# Output of a DFT surrogate for known or invented materials (not simulated directly)

ML-HSE run on Al2HfO5 [Cmcm], (100) surface, from the bulk band edges finished: ionization potential (IP) = 7.22 eV
ML-HSE run on V3Co5BiO14(1 0 0) slab [Pbcm], from the bulk band edges finished: ionization potential (IP) = 6.75 eV
ML-HSE run on Rb2BaMg(PO4)2(0001) slab [P-3], from the bulk band edges finished: ionization potential (IP) = 5.89 eV
ML-HSE run on MnTi23O48 [Cm], (31-1) surface, from the bulk band edges finished: ionization potential (IP) = 8.21 eV
ML-r2SCAN+rVV10 run on hexagonal antiperovskite Ba3BiN(10-10) slab, from the bulk band edges finished: ionization potential (IP) = 3.26 eV
ML-r2SCAN+rVV10 run on CaZnS2(1 1 0) slab [Pna21], from the bulk band edges finished: ionization potential (IP) = 5.69 eV
ML-HSE run on Na3GaS3(1 0 -2) slab [P21/c], from the bulk band edges finished: ionization potential (IP) = 5.25 eV
ML-r²SCAN run on LaCoF5(3 1 -1) slab [C2/c], from the bulk band edges finished: ionization potential (IP) = 5.99 eV
ML-HSE run on FeSiAs2(0 0 1) slab [I-42d], from the bulk band edges finished: ionization potential (IP) = 5.61 eV
ML-r2SCAN+U+rVV10 run on Ba2Co(YO3)2·4H2O(1 0 -2) slab [P21/c], from the bulk band edges finished: ionization potential (IP) = 4.37 eV
ML-HSE run on Sr2YBiSe5(0 1 1) slab [Pnma], from the bulk band edges finished: ionization potential (IP) = 5.41 eV
ML-HSE run on LiAl4O5(OH)3(0 1 1) slab [Pm], from the bulk band edges finished: ionization potential (IP) = 7.84 eV
ML-r2SCAN+rVV10 run on Mg2HgZn2Se5(1110) slab [I-4m2], from the bulk band edges finished: ionization potential (IP) = 5.90 eV
ML-r²SCAN run on LiIO4 [P21/c], (100) surface, from the bulk band edges finished: ionization potential (IP) = 8.34 eV
ML-HSE run on RbAuSe [Cmcm], (112) surface, from the bulk band edges finished: ionization potential (IP) = 4.96 eV
ML-HSE run on Ag2ZnGeTe2S2(1 0 0) slab [C2], from the bulk band edges finished: ionization potential (IP) = 5.23 eV
ML-r2SCAN+rVV10 run on BiSbSe3 [Pnma], (010) surface, from the bulk band edges finished: ionization potential (IP) = 5.50 eV
ML-HSE run on CoBi3As4S13 [C2/c], (110) surface, from the bulk band edges finished: ionization potential (IP) = 6.20 eV
ML-r2SCAN+rVV10 run on SrIn2Te2Se2(0 1 0) slab [F222], from the bulk band edges finished: ionization potential (IP) = 4.47 eV
ML-r²SCAN run on Mg2P2O7(1 0 1) slab [C2/m], from the bulk band edges finished: ionization potential (IP) = 8.37 eV
ML-HSE run on MgSnSiO5(1 0 3) slab [Pnma], from the bulk band edges finished: ionization potential (IP) = 8.84 eV
ML-HSE run on RhPO4(0 1 0) slab [Cmcm], from the bulk band edges finished: ionization potential (IP) = 9.02 eV
ML-r²SCAN run on CdSnAsP(0 0 1) slab [Cc], from the bulk band edges finished: ionization potential (IP) = 4.86 eV
ML-r²SCAN run on Sr2TiSiO6 [P-1], (100) surface, from the bulk band edges finished: ionization potential (IP) = 6.63 eV
ML-HSE run on Cs2RbAlH6(1 1 0) slab [Fm-3m], from the bulk band edges finished: ionization potential (IP) = 4.71 eV
ML-HSE run on NaBiO2(2 0 1) slab [C2/c], from the bulk band edges finished: ionization potential (IP) = 4.56 eV
ML-HSE run on Cs2PtCl6(0 0 1) slab [C2/m], from the bulk band edges finished: ionization potential (IP) = 7.14 eV
ML-HSE run on MgTi2O5 [P21], (203) surface, from the bulk band edges finished: ionization potential (IP) = 8.21 eV
ML-r²SCAN run on AuGeNbO5(01-12) slab [R-3m], from the bulk band edges finished: ionization potential (IP) = 5.93 eV
ML-HSE run on CuFe2GaTe4(1 1 0) slab [I-42m], from the bulk band edges finished: ionization potential (IP) = 5.55 eV
ML-HSE run on Cs5Be6H19(1 1 -1) slab [Pm], from the bulk band edges finished: ionization potential (IP) = 6.22 eV
ML-HSE run on SrAc2O4 [I-42d], (110) surface, from the bulk band edges finished: ionization potential (IP) = 5.00 eV